SrBiInS3 [P21/m, no. 11] was studied in ML-r²SCAN, where its atomization energy per atom with SOC equals 3.43 eV atom⁻¹.
Within ML-r²SCAN+rVV10, Sc4AuAsSe2 [P2/m, no. 10] is found to have an atomization energy per atom with SOC of 5.11 eV atom⁻¹.
Within ML-r²SCAN+rVV10, NaHgSbTe3 [Cmc21, no. 36] is found to have an atomization energy per atom with SOC of 2.29 eV atom⁻¹.
NiFIrH6 [F-43m, no. 216] was studied in ML-r²SCAN, where its atomization energy per atom with SOC equals 3.18 eV atom⁻¹.